Rough figures, taken from calculations and perturbed at random.

Property: lowest energy found relative to the nearest pair (charge -1, 4.37 Å apart); system: a complex of beryllium at the aluminum position and gallium at the aluminum position in wurtzite AlN (P6<sub>3</sub>mc, No. 186); approximate r²SCAN value: about -0.14 eV.
For a complex of fluorine at the oxygen position and titanium at the hafnium position in ordered Hf<sub>0.5</sub>Zr<sub>0.5</sub>O<sub>2</sub> (Pc, No. 7, an ordered alloy), the lowest energy found relative to the nearest pair (charge +1, 4.45 Å apart) expected from approximate r²SCAN is 0.34 eV.
For a complex of fluorine at the oxygen position and zirconium at the hafnium position in ferroelectric orthorhombic HfO<sub>2</sub>, the lowest energy found relative to the nearest pair (charge +1, 4.8 Å apart) at the approximate r²SCAN level of theory is about 0.0 eV.
Note on a complex of fluorine at the oxygen position and a titanium vacancy defect in rutile TiO<sub>2</sub> (P4<sub>2</sub>/mnm, No. 136) (remark: sensitive to the host's soft mode; F_O–v_Ti can rearrange into a lower defect): lowest energy found relative to the nearest pair (charge -3, 4.57 Å apart) with approximate r²SCAN is about 0.5 eV.
For a complex of carbon at the nitrogen position and yttrium at the aluminum position in wurtzite AlN (P6<sub>3</sub>mc, No. 186), the lowest energy found relative to the nearest pair (charge -1, 3.64 Å apart) expected from approximate r²SCAN is about -0.42 eV.
The approximate r²SCAN data give the lowest energy found relative to the nearest pair (charge +3, 4.76 Å apart) for a complex of fluorine at the oxygen position and an oxygen vacancy defect in rutile SnO<sub>2</sub> (P4<sub>2</sub>/mnm, No. 136) as about -0.24 eV.
For a complex of beryllium at the silicon position and phosphorus at the silicon position in 4H-SiC, the approximate r²SCAN lowest energy found relative to the nearest pair (charge -1, 4.36 Å apart) is about 0.3 eV.
Result for a complex of silicon at the gallium position and tin at the indium position in InGaZnO<sub>4</sub> (P2/m, No. 10, an ordered alloy), approximate r²SCAN level, lowest energy found relative to the nearest pair (charge +2, 4.9 Å apart): about -0.04 eV.
Result for a complex of a substitutional bismuth atom and a substitutional indium atom in diamond-cubic Ge, approximate r²SCAN level, lowest energy found relative to the nearest pair (charge 0, 5.68 Å apart): 0.48 eV.
According to approximate r²SCAN, the lowest energy found relative to the nearest pair (charge 0, 4.5 Å apart) for a complex of aluminum at the gallium position and boron at the gallium position in wurtzite GaN equals 0.00 eV.
The approximate r²SCAN functional places the lowest energy found relative to the nearest pair (charge -1, 4.63 Å apart) for a complex of nitrogen at the oxygen position and titanium at the zirconium position in monoclinic ZrO<sub>2</sub> at -0.09 eV.
